Compound; Symmetry; Case; Functional; Remark; Result
GaFePdSe3; #19; Se vacancy, under the most favorable growth conditions for the defect; ML-r2SCAN with HSE06 band edges; further charges may be stable; E_form (EF at midgap) 1.83 eV
LaNiCu2; #51; -; ML-PBEsol; -; K0 94 GPa